# A fitted model's guesses

triclinic C₂₈H₂₄Co₂N₆O₁₂ (P1̄) by ML-r2SCAN → average LO phonon energy 56 meV
tetragonal Na₂U₂SiO₈F₂ (I4₁/amd) by ML-r2SCAN → average LO phonon energy 52 meV
monoclinic Al₂CdTe₂Se₂ (P2/c) by ML-r2SCAN+rVV10 and r2SCAN → average LO phonon energy 26 meV
Si5O4Se6 (P42/m) by ML-r2SCAN → average LO phonon energy 61 meV
orthorhombic Sr₂SnSe₃F₂ (Pnma) by ML-r2SCAN → average LO phonon energy 28 meV
CdInGaTe3Se (P1) by ML-r2SCAN+rVV10 and r2SCAN → average LO phonon energy 21 meV
orthorhombic BaGaOP (Pca2₁) by ML-r2SCAN → average LO phonon energy 37 meV
Li17Hf6Tl2F47 (C2/m) by ML-r2SCAN → average LO phonon energy 55 meV
monoclinic Bi₄Sb₄S₉O₃ (P2₁/c) by ML-r2SCAN+rVV10 and r2SCAN → average LO phonon energy 28 meV
orthorhombic BaCa₃Zr₃Fe₂O₁₃ (Pnma) by ML-r2SCAN → average LO phonon energy 71 meV
cubic HgZn₇Te₈ (F4̄3m) by ML-r2SCAN → average LO phonon energy 21 meV
SrGa2Se4 (Cccm) by ML-r2SCAN → average LO phonon energy 25 meV
orthorhombic K₈Ca₇MgRhCl₂₇ (Pnma) by ML-r2SCAN+rVV10 and r2SCAN → average LO phonon energy 26 meV
tetragonal Ga₃B₂Br₆Cl₉ (I4/mcm) by ML-r2SCAN+rVV10 and r2SCAN → average LO phonon energy 29 meV
Ra4O9 (R-3) by ML-r2SCAN+rVV10 and r2SCAN → average LO phonon energy 33 meV
tetragonal SrLaF₅ (P4/mmm) by ML-r2SCAN → average LO phonon energy 47 meV